Machine-learning estimates, not calculations

According to estimated r2SCAN, C(As) diffusing via V(As) with charge +2 in AlAs (zinc-blende) has an activation energy for migration of 2.34 eV.

At the ML-predicted HSE06 level, Co atom at an interstitial site carrying total charge +2 in rutile TiO2 shows a migration barrier of 0.99 eV.

At the surrogate HSE06 level, vacancy-assisted I on P sites (with V_P) with charge -1 in GaP (zinc-blende) shows a rate-limiting migration barrier of 3.24 eV.

According to surrogate r2SCAN, Y substituting B and migrating via a B vacancy in the -3 charge state in BAs (F-43m) (zinc-blende) has a long-range migration barrier of 3.82 eV.

According to ML-HSE06, the N_Si-V_Si pair [+2] in SiC (3C) has a diffusion barrier of 7.27 eV.

At the ML-predicted r2SCAN level, Ga on interstitial sites with charge +3 in Si (Fd-3m) (diamond-cubic) shows a hopping barrier for long-range diffusion of 0.89 eV.

At the surrogate HSE06 level, the +1 state of vacancy-mediated Ta_Cd (V_Cd partner) in zinc-blende CdTe shows an activation energy for migration of 1.64 eV.

At the ML-estimated r2SCAN level, Br migration by the interstitial mechanism in ZnSe (F-43m) (zinc-blende, charge +3) shows a diffusion barrier of 0.99 eV.

According to ML-estimated HSE06, P on the O site paired with a O vacancy with charge -1 in Al2O3 (C2/m) (θ-phase) has a migration energy of 4.46 eV.

At the ML-predicted r2SCAN level, Br migration by the vacancy mechanism in HfSiO4 (I41/amd) (zircon-type, on O's site, paired with a vacancy of O, charge +1) shows a migration barrier of 4.29 eV.

At the ML-r2SCAN level, mobile interstitial B in the -1 charge state in monoclinic ZrO2 shows a rate-limiting migration barrier of 1.72 eV.